Approximate values from a learned model for real and hypothetical materials:

* amorphous P50Zr36Ge14 oxide: ML-r2SCAN+rVV10 (remark: a learned potential made the glass) E-modulus 67 GPa
* amorphous 31.6La2O3·55.3SrO·13.2SnO2: ML-r2SCAN+rVV10 (remark: a learned potential made the glass) E-modulus 66 GPa
* amorphous Zn50In42Sn8 oxide: ML-r2SCAN+rVV10 (remark: a learned potential made the glass) E-modulus 104 GPa
* amorphous Ni76Si24 oxide: ML-r2SCAN+rVV10 (remark: a learned potential made the glass) E-modulus 94 GPa
* amorphous Se58Ti42 oxide: ML-r2SCAN+rVV10 (remark: a learned potential made the glass) E-modulus 55 GPa
* amorphous In9As30Sb26Te35: ML-r2SCAN+rVV10 (remark: a learned potential made the glass) E-modulus 26 GPa
* amorphous Ag36Ge11Si7S46: ML-r2SCAN+rVV10 (remark: a learned potential made the glass) E-modulus 39 GPa
* amorphous Ga44Mn35B21: ML-DFT-r2SCAN (remark: a learned potential made the glass; the modulus is about 15% above a fully relaxed glass's) E-modulus 104 GPa
* amorphous 50.4Y2O3·49.6MgO: ML-r2SCAN+rVV10 (remark: a learned potential made the glass) E-modulus 113 GPa
* melt-quenched amorphous Al–Si–Sc–O–N (19.3 at.% Al, 9.7 at.% Si, 9.7 at.% Sc, 58.3 at.% O and 3.1 at.% N): ML-r2SCAN+rVV10 (remark: a learned potential made the glass) E-modulus 123 GPa
* amorphous Sn77Mg13W10 oxide: ML-r2SCAN+rVV10 (remark: a learned potential made the glass) E-modulus 118 GPa
* amorphous As16Y84: ML-r2SCAN+rVV10 (remark: a learned potential made the glass) E-modulus 49 GPa
* amorphous Si60P21B19 oxide: ML-r2SCAN+rVV10 (remark: a learned potential made the glass) E-modulus 53 GPa
* amorphous Ge32Se4S64: ML-r2SCAN+rVV10 (remark: a learned potential made the glass) E-modulus 15 GPa
* amorphous Hf0.87Y0.09Ta0.04O1.34N0.423: ML-r2SCAN+rVV10 (remark: a learned potential made the glass) E-modulus 154 GPa
* amorphous 59.1TeO2·25.8Al2O3·15.1SiO2: ML-r2SCAN+rVV10 (remark: a learned potential made the glass) E-modulus 64 GPa